Estimates, from a fitted model

ML-estimated Debye temperature θ_D [kelvin]:
InAs0.25P0.75: 285
RbCa6TeH8: 359
trigonal SrCa<sub>2</sub>P<sub>2</sub> (P-3m1): 322
Tm-Cu-Ga compound TmCu2Ga2 (I4/mmm, #139): 295
K<sub>3</sub>Sb<sub>2</sub>I<sub>2</sub>Br<sub>3</sub>Cl<sub>16</sub>: 132
Mo<sub>0.14</sub>Nb<sub>0.86</sub>Te<sub>2</sub>: 193
hexagonal FeAgAs (P6<sub>3</sub>/mmc): 237
Ni<sub>16.32</sub>Cu<sub>0.68</sub>S<sub>15</sub>: 380
Fm-3m SnNi2: 301
Y<sub>2</sub>Zr<sub>9</sub>Ni<sub>2</sub>P<sub>10</sub>: 454
Na<sub>0.32</sub>Ca<sub>0.68</sub>Cu<sub>3</sub>Ru<sub>4</sub>O<sub>12</sub>: 522
Ca<sub>5</sub>Mn<sub>4</sub>Sb<sub>5</sub>As: 252
DyCo2SnRu: 300
tetragonal Ag<sub>2</sub>Ge<sub>2</sub>Eu (I4/mmm): 230
P<sub>3</sub>Fe<sub>2</sub>: 697
K(NiSb<sub>3</sub>)<sub>4</sub>: 247